Machine-learning estimates, not calculations

SrF2 (111) [Fm-3m] deposited on ThCu2P2 (0001) [P-3m1]
functional: ML-predicted r2SCAN+rVV10
ideal work of separation: 0.79 J/m²

IrO2 (110) [P4_2/mnm] deposited on Ru2Si (010) [Pnma]
functional: ML-predicted r2SCAN+rVV10
ideal work of separation: 2.92 J/m²

P63/mmc Ti(0001) on I41/a CaZnF4(101)
functional: ML-predicted r2SCAN+rVV10
remark: this method failed a lab check: work of separation
ideal work of separation: 2.76 J/m²

ZrC (100) [Fm-3m] deposited on PtAl (110) [P2_13]
functional: ML-predicted r2SCAN+rVV10
ideal work of separation: 2.65 J/m²

Rh (110) [Fm-3m] deposited on LaRu2 (111) [Fd-3m]
functional: ML-predicted r2SCAN+rVV10
ideal work of separation: 3.79 J/m²

Cmcm Y3Ge4(001) on P63/mmc CrSb(10-10)
functional: ML-predicted r2SCAN+rVV10
ideal work of separation: 1.63 J/m²

CuAl (10-1) [C2/m] deposited on ThOSe (001) [P4/nmm]
functional: ML-predicted r2SCAN+rVV10
remark: this method failed a lab check: work of separation
ideal work of separation: 0.74 J/m²

ScB2 (11-20) [P6/mmm] deposited on W2C (010) [Pbcn]
functional: ML-predicted r2SCAN+rVV10
ideal work of separation: 4.83 J/m²

Au(001) on TiO2(001) (brookite structure)
functional: ML-predicted r2SCAN+rVV10
remark: this method failed a lab check: a work of adhesion's change between two substrates
ideal work of separation: 0.65 J/m²

TiN (100) [Fm-3m] deposited on SrSe (100) [Fm-3m]
functional: ML-predicted r2SCAN+rVV10
remark: this method failed a lab check: work of separation
ideal work of separation: 0.54 J/m²

P4/mmm SrNb4O6(001) on Fm-3m LuS(100)
functional: ML-predicted r2SCAN+rVV10
ideal work of separation: 1.58 J/m²

GeSe (100) [Pnma] deposited on GeO2 (100) [P4_2/mnm]
functional: ML-predicted r2SCAN+rVV10
ideal work of separation: 0.36 J/m²